Estimates, from a fitted model

# ML-estimated lattice parameter c [angstroms]; ML-estimated enthalpy of formation ΔH_f [eV/atom]
Mn1.7NbAl1.3B2 (P-62m): 5.89, -0.53
Eu1 In8 Ir4 (I4/mmm): 8.60, -0.35
Sb2EuPt2 (P4/nmm): 10.77, -0.87
Ge1 Sr1 Zr1 (P-62m): 8.29, -0.66
SmSbSe4 (I41/amd): 10.43, -0.98
C1 Ca2 F3 Nd3 (R3): 13.40, -2.15
As2 Ca1 Ru2 (I4/mmm): 10.46, -0.67
Sr3Ca0.9Ba0.1P2O9 (P-3m1): 8.26, -3.29
B1 Br2 H4 O3 Sb1 Zn2 (R32): 15.28, -1.17
B3 Ge12 K1 Na2 O30 (P6/mcc): 9.84, -2.12
SiTe0.2O1.8 (P-3m1): 7.26, -2.81
Zr5Ge3N (P63/mcm): 6.29, -1.17
Fe1 Pr2 Tl8 (P4/mmm): 9.93, -0.22
Cs4 Cu1 O8 Rb2 Ti2 (P42/mnm): 9.65, -2.23
LaCr2Ge2C (P4/mmm): 5.77, -0.42
Al1 O6 Ru1 Ta1 (P42nm): 6.81, -2.52
Ca1 Cu1 Sn1 (P4/nmm): 7.10, -0.44
Mn2 Zn17 (R-3m): 6.48, -0.08
Rb6MnO4 (P63mc): 7.83, -1.40
K2 S6 Te1 V3 (P-62m): 7.88, -1.09
Ge1 In1 Te1 (R-3m): 30.91, -0.28
As2 C4 Mg1 N4 (P6222): 8.61, 0.22
Co1 Mo1 S8 Sr4 (I4/mmm): 9.22, -1.63
Ba6 Cl2 Mn1 O12 Ru2 (P-3m1): 12.45, -2.46